compound; symmetry; method; shear modulus [GPa]
ScCo₂Ge₂; No. 139; ML-r2SCAN; 72
Cs₅Hg₆SbTe₁₀; No. 72; ML-r2SCAN+rVV10; 8.4